Output of a DFT surrogate (not calculations)

When KInTeO<sub>3</sub>Cl<sub>2</sub> [P-1] is calculated with ML-HSE06, the predicted band gap is 4.80 eV. When LiCd2AlS4 [Pmn21] is calculated with ML-HSE06+D3, the predicted band gap is 3.45 eV. When GaCu<sub>2</sub>ScSr<sub>2</sub>O<sub>7</sub> [Ima2] is calculated with ML-HSE06, the predicted band gap is 3.01 eV. When BaCa9Zn2F24 [P-1] is calculated with ML-HSE06, the predicted band gap is 8.09 eV.